ML estimates for real and hypothetical materials (not first-principles results)

We ran ML-HSE06 on Al on Mg's site in Mg3WO6 [R-3] (remark: further charges may be stable) and found that its ε(+1/0) − E_v is 3.86 eV.
When the (100) surface of Al3Si [Pm-3n] is calculated with ML-BEEF-vdW, on RPBE's structures, the ΔE_ads of H* (DFT, BEEF-vdW) is -0.03 eV.
We ran ML-r2SCAN on the ThCo(100) surface [No. 141] and found that its work function is 3.02 eV.
We ran ML-r2SCAN on a learned potential's paths on Sc vacancy (V_Sc) diffusion in ScBiO₃ [No. 14] (ion charge: 2, path: the easiest) and found that its E_m is 2.17 eV.
We ran ML-r2SCAN on the (10-14) surface of Zr2W4Mg7 [R-3m] and found that its work function is 3.64 eV.
We ran ML-BEEF-vdW, on RPBE's structures on the (31-2) surface of PdTe2 [C2/m] and found that its BEEF-vdW adsorption energy of COOH is 0.20 eV.
We ran ML-r2SCAN on Sr₂ZnSnO₅ [No. 36] and found that its electronic contribution to the dielectric constant is 3.84.
We ran ML-r2SCAN on crystalline Pb3ScN4 on amorphous ZrO2 (remark: a learned potential made the glass; this method failed a lab check) and found that its effective work function is 4.12 eV.
When a film of Sn on H-terminated diamond(111) is calculated with ML-r2SCAN, the specific interface energy γ_i is -0.52 J m⁻².
When La3Gd21Sc8O48 [Pm] is calculated with ML-r2SCAN, quasi-harmonic to first order, the average linear CTE at room temperature (r2SCAN) is 7.3 10⁻⁶/K.
We ran ML-r2SCAN on a crystalline Ta₃VN₄/a-ZrO₂ stack (remark: a learned potential made the glass; this method failed a lab check) and found that its effective work function is 3.82 eV.
We ran ML-r2SCAN on Ti₂Rb₂Se₅ [No. 12] and found that its shear modulus G is 10.7 GPa.